Machine-learning estimates for known or invented materials:

Task: estimate the ML-r2SCAN meta-GGA result for trigonal Rh2TeO6 in P-31m, No. 162 (temperature: 300).
Answer: mean lattice thermal conductivity with one isotope of each element at 300 K by the Boltzmann equation in r2SCAN 38 W/(m K)

Task: estimate the ML-r2SCAN meta-GGA result for hexagonal Y-Ni-Cu compound YNi3Cu2 in P6/mmm, No. 191.
Answer: predicted band gap 0.00 eV

Task: estimate the ML-r2SCAN with HSE06 band edges result for Va_As in monoclinic OsAsS in P21/c, No. 14 (remark: further charges may be stable).
Answer: transition level above valence band (0/-1) 0.91 eV

Task: estimate the ML-r2SCAN meta-GGA result for rhombohedral Si17MnO3 in R3m, No. 160.
Answer: energy of formation -0.47 eV/atom

Task: estimate the ML-r2SCAN+U result for orthorhombic potassium aluminum vanadium fluoride (KAlVF6) in Imma, No. 74.
Answer: energy of formation -3.46 eV/atom

Q: What does ML-r2SCAN+rVV10 give for a-HfAlZrOxNy (Hf:Al:Zr = 45:36:19, O:N = 50:50) (remark: a learned potential made the glass)?
A: The Young's modulus is 164 GPa.

Task: estimate the ML-r2SCAN meta-GGA result for triclinic Nd3Y3Sc3InO15 in P-1, No. 2.
Answer: energy of formation -3.60 eV/atom

Task: estimate the ML model of a dielectric-dependent hybrid+SOC result for the CaxPb1−xGeO3 (x = 0.5)–PbTiO3 heterointerface, (001) orientation, at the in-plane lattice constant of BiScO3 (remark: this method failed a lab check).
Answer: hole barrier from the first layer into the second -0.28 eV

Task: estimate the ML-r2SCAN meta-GGA result for the (11-20) surface of In3S4 in P63/m.
Answer: work function 4.87 eV

Q: What does ML-r2SCAN meta-GGA give for rhombohedral Y3SiN3Se2 in R-3, No. 148?
A: The hole mass is 1.56 m_e.

Q: What does ML-DFT (PBEsol) give for tetragonal Ta-Ni compound Ta3Ni in P42/n, No. 86?
A: The energy of formation is -0.15 eV/atom.

Q: What does ML-r2SCAN with HSE06 band edges give for Cl_O in monoclinic Ca4Sc4VAs3O20 in P21/c, No. 14 (in the growth that favours it most) (remark: further charges may be stable)?
A: The formation energy with Fermi level in mid gap is 1.54 eV.

Task: estimate the ML-r2SCAN meta-GGA result for LaIn4 in Imma.
Answer: plasma frequency 4.15 eV

Task: estimate the ML-r2SCAN+rVV10 result for 1L-α-In2Se3 (tetrahedral In down) in contact with TiS2.
Answer: unrelaxed work of separation 0.24 J/m²

Task: estimate the ML-r2SCAN meta-GGA result for BAs(110) contacted by HfGa3.
Answer: interface energy 1.22 J/m²

Task: estimate the ML-r2SCAN+rVV10 result for La(001) on ZrO2(210) (polar orthorhombic hafnia structure) (remark: this method failed a lab check).
Answer: work of separation 1.73 J/m²

Q: What does ML-r2SCAN+rVV10 with HSE06 band edges give for Fm-3m CoO(100) on I4/mmm Na2HgO2(001)?
A: The valence offset (film less substrate) is 1.06 eV.

Q: What does ML-r2SCAN+rVV10 give for a-Ge0.35Si0.17Sb0.48 (remark: a learned potential made the glass)?
A: The Young's modulus is 49.8 GPa.

Q: What does ML-r2SCAN meta-GGA give for a neutral Fe vacancy in Ta10Ir2Fe3 in Pnnm (Fe-rich)?
A: The defect formation energy is 2.31 eV.

Task: estimate the ML-r2SCAN+rVV10 result for monoclinic samarium silver uranium oxide (SmAgUO5) in P21/c, No. 14.
Answer: shear modulus 38.8 GPa

Task: estimate the ML-G0W0 with spin-orbit coupling result for monoclinic Ag4Ga3Sb(SO4)8 in C2/m, No. 12.
Answer: predicted band gap 5.69 eV

Q: What does ML-r2SCAN+rVV10 with HSE06 band edges give for fcc Rh(111) on a cubic Rb2Te(111) substrate (remark: this method failed a lab check)?
A: The electron barrier is 0.17 eV.

Q: What does ML-r2SCAN+rVV10 with HSE06 band edges give for 1L-Bi2Te3 in contact with Rh(111) (remark: this method failed a lab check)?
A: The electron barrier is -0.59 eV.

Task: estimate the ML-r2SCAN with HSE06 band edges result for Cl_O in triclinic MgGe2O5 in P-1, No. 2 (in the growth that favours it most) (remark: further charges may be stable).
Answer: formation energy with Fermi level in mid gap 1.60 eV

Q: What does ML-r2SCAN+rVV10 give for triclinic Rb2TaNbTeSe2S in P-1, No. 2?
A: The bulk modulus is 45.0 GPa.

Task: estimate the ML-r2SCAN meta-GGA result for a dilute S impurity in cubic quicksilver in Fm-3m, No. 225.
Answer: heat of solution from its element 0.33 eV

Task: estimate the ML-r2SCAN meta-GGA result for orthorhombic Nb-Sn-Ru-Rh compound Nb3Sn8RuRh12 in Pmm2, No. 25.
Answer: shear modulus 66 GPa

Q: What does ML-r2SCAN+rVV10 give for TaCu in P4/nmm?
A: The predicted band gap is 0.00 eV.

Task: estimate the ML-r2SCAN meta-GGA result for the cubic Ir-Pd-Sc-Cu compound IrPd12Sc12Cu7(111) surface in Pm-3m, No. 221.
Answer: adsorption energy of CO by r2SCAN -2.20 eV

Task: estimate the ML-r2SCAN+U result for Ca3FeAlZr2GeO12 in I-42d.
Answer: hole mass 9.3 m_e

Task: estimate the ML-r2SCAN+rVV10 with HSE06 band edges result for Ba on K's site in K7NaSn8As8 in I-4c2 (remark: further charges may be stable).
Answer: transition level above valence band (+1/0) 1.26 eV

Task: estimate the ML-HSE06 hybrid DFT result for monoclinic bismuth tantalum oxide (Bi4Ta18O51) in C2/m, No. 12.
Answer: predicted band gap 4.07 eV